* largely disordered LaRu–HfO2 interface, interfacial oxygen 7 nm⁻²: ML-r²SCAN (remark: a learned potential made the glass) work of separation W_sep without relaxation 3.34 J m-2
* Ni3Fe–Al2O3 interface: ML-r²SCAN (remark: a learned potential made the glass) work of separation W_sep without relaxation 1.61 J m-2
* crystalline Mo3Mg on amorphous HfO2: ML-r²SCAN (remark: a learned potential made the glass) work of separation W_sep without relaxation 2.50 J m-2
* OsRe–HfO2 interface: ML-r²SCAN (remark: a learned potential made the glass) work of separation W_sep without relaxation 2.44 J m-2